README: all listed values are machine-learned estimates of what the stated method would give and should not be cited as calculations or measurements. Some random noise has been added.

As for a sodium atom occupying a germanium lattice site neighboring the sulfur interstitial in zinc-blende SiGe (F-43m, long-range-ordered alloy), the binding energy (positive if they attract) (between neutral defects) with estimated HSE06 hybrid DFT comes out at 3.13 eV.
For a vacancy paired with substitutional Fe in elemental silicon, the pairing energy (energy cost of separating the pair) for neutral defects at the estimated HSE06 hybrid DFT level of theory is about 2.0 eV.
For the binding energy E_b (neutral defects, isolated defects minus complex) of Be on Ge's site next to P on Ge's site in zinc-blende SiGe (F-43m, an ordered alloy), estimated HSE06 hybrid DFT yields 1.38 eV.
For the binding energy of the complex (> 0 is attractive) for neutral pair from neutral constituents of an Al_Si-In_Si pair in Si-I, estimated HSE06 hybrid DFT yields 0.48 eV.
[estimated HSE06 hybrid DFT] The binding energy (positive if they attract) (between neutral defects) for F on Si's site next to Li on Si's site in zinc-blende SiGe (F-43m, an ordered alloy) is 1.9 eV.
Applied to a Cd-vacancy complex in diamond-cubic Ge, estimated HSE06 hybrid DFT gives the binding energy (neutral pair from neutral constituents, positive means attraction) as 1.5 eV.
The estimated HSE06 hybrid DFT complex binding energy (energy released on pairing) for neutral defects for the Co_Ge–Sb_Ge complex in zinc-blende Si0.5Ge0.5 (long-range-ordered alloy) is about 1.6 eV.
Within estimated HSE06 hybrid DFT, the association energy (neutral pair from neutral constituents, energy released on pairing) for Be on Si's site next to interstitial Co in diamond cubic Si (Fd-3m) comes to 2.4 eV.
With estimated HSE06 hybrid DFT, the binding energy of the complex (isolated defects minus complex) for neutral defects for the Pd_Si-Mo_i associate in diamond cubic Si (Fd-3m) is 1.8 eV.
The estimated HSE06 hybrid DFT result for the attachment energy (one extra neutral interstitial joining a neutral cluster, positive if bound) of the nickel interstitial added to the vacancy-centred In2V cluster in silicon is 2.1 eV.
With exchange and correlation described by estimated HSE06 hybrid DFT, the binding energy (positive if they attract) (between neutral defects) for copper on a lattice site complexed with chlorine at an interstitial site in diamond cubic silicon (Fd-3m) is 1.5 eV.
Density functional theory with estimated HSE06 hybrid DFT puts the binding energy Eb (isolated defects minus complex) for neutral pair from neutral constituents for the Se_{Si}-N_{i} complex in zinc-blende SiGe (F-43m, alloy in an ordered configuration) at about 1.12 eV.
For the trap binding energy (last interstitial only, all species neutral, positive if trapped) for zirconium at an interstitial site trapped by the vacancy-centred N3V cluster in diamond cubic Si (Fd-3m), the estimated HSE06 hybrid DFT value is 2.9 eV.
In the case of La on Si's site next to interstitial Ta in diamond cubic Si (Fd-3m), the binding energy (positive if they attract) (between neutral defects) from estimated HSE06 hybrid DFT is 2.2 eV.
Evaluating the binding energy (> 0 is attractive) for neutral defects for the W_i-Cl_i complex in diamond-cubic Ge with estimated HSE06 hybrid DFT gives 0.3 eV.
For interstitial Fe next to interstitial Zr in diamond cubic Si (Fd-3m), estimated HSE06 hybrid DFT gives the binding energy (positive if they attract) (between neutral defects) as 1.6 eV.
For the sequential binding energy (energy with which the preformed neutral cluster holds one further neutral interstitial) of a cluster of three Zn substituted next to a vacancy in diamond-cubic Ge (Fd3̄m, No. 227) with interstitial vanadium attached, estimated HSE06 hybrid DFT yields 2.3 eV.
